Machine-learning estimates for possibly hypothetical materials (not simulated directly)

Compound & Space group & Method & Remark & Result \\
\hline
Y3CuS6 (1 -1 0) & P-1 & ML-r²SCAN+U & - & IP 5.96 eV \\
amorphous As55Mg38La7 oxide & - & ML-hybrid DFT (HSE06) & a learned potential made the glass & estimated band gap (tail states included) 4.72 eV \\
strontium-tantalum-carbon amorphous alloy (65 at.% Sr, 26 at.% Ta and 9 at.% C, 2.284 g/cc) & - & ML-r²SCAN+rVV10 & a learned potential made the glass & energy of formation from the elements 0.20 eV atom⁻¹ \\
1L-SnSe/Pt3Sn(111) interface & - & ML-r²SCAN+rVV10 & - & rigid work of separation 1.59 J m-2 \\